Calculated results with some random noise added

Compound	Space group	Case	Functional	Remark	Result
wurtzite GaN	P63mc	P atom occupying a N site beside Mg at a Ga site	approximate HSE06	Mg_Ga–P_N can rearrange into a lower defect	position of the 0/-1 level above the VBM 1.21 eV
rutile GeO2	-	vacancy on the O sublattice in the first coordination shell of substitutional Al on the Ge site	approximate HSE06	-	+1/-1 charge-state transition energy above the VBM 2.64 eV
monoclinic HfO2	-	Sn_Hf-Ti_Hf complex	approximate HSE06	-	thermodynamic -1/-3 level above the valence band 4.62 eV
α-Al2O3	-	Zr on the Al sublattice paired with La at a site normally held by Al at nearest-neighbour distance	approximate HSE06	-	+1/0 charge-state transition energy above the VBM 5.71 eV
beta-Ga2O3	C2/m	F on O's site next to Li on Ga's site	approximate HSE06	-	0/-1 ionization level above the VBM 1.42 eV
4H-SiC	-	carbon in place of one silicon atom beside boron replacing a silicon atom	approximate HSE06	-	location of ε(+1/0) above the valence band edge 0.35 eV
w-AlN	-	complex of the Hf_Al substitutional defect and the S-on-N substitution at nearest-neighbour separation	approximate HSE06	at or just beyond a band edge in HSE06	transition level above valence band (0/-1) 5.55 eV
monoclinic ZrO2	-	Sr-on-Zr substitution in the first coordination shell of Nb at a site normally held by Zr	approximate HSE06	-	ε(-2/-3) above the valence band maximum 4.55 eV